At the ML-r²SCAN level, a Rh2Si/α-Ga2O3 (0001) Schottky junction shows an interface energy of 1.37 J/m².
According to ML-r2SCAN+rVV10, non-crystalline Te0.46S0.43Sb0.11 (remark: a learned potential made the glass) has a density of 4.58 g/cm³.
According to ML-PBEsol, the (21-30) facet of ordered ReGe0.5Si0.5 (space group #187) has a surface energy of 2.41 J/m2.
At the ML-r2SCAN+rVV10 with HSE06 band edges level, a Sn (100) contact to 1L-BiOI (remark: this method failed a lab check) shows an electron barrier of -0.34 eV.
According to ML-r²SCAN, BaCa6SbPO4 (space group #107) (at 300 kelvin) has an isotopically pure lattice thermal conductivity of 2.89 W/(m K).
At the ML-r2SCAN+rVV10 with HSE06 band edges level, P63/mmc Na3Sb(0001) on I-43d Sc4C3(110) shows a valence offset (film less substrate) of -1.13 eV.
According to ML-HSE06 with spin-orbit coupling where it matters, averaged at 300 K, over all directions, Ca2(NH3)B2N2F4 (space group #146) has a mean hole mass in HSE06 of 2.86 mₑ.
According to ML-r²SCAN, Ca in Ni at 800 K has a free energy of segregation to grain boundaries of -1.59 eV.
According to ML-r²SCAN, the (02-21) surface of Mg2AlTl4O (space group R-3m) has a work function of 3.75 eV.
According to ML-r²SCAN, the (1 0 2) facet of YPt2Si (space group #139) has a work function of 3.65 eV.
At the ML-PBEsol level, ScTa3N3 (space group Cmcm) shows a bulk modulus of 281 GPa.
At the ML-r2SCAN+rVV10 with HSE06 band edges level, the point defect Bi_S in ErBiS3 (space group #62) (at the defect's most favorable μ limit) (remark: further charges may be stable) shows a formation energy with Fermi level in mid gap of 1.62 eV.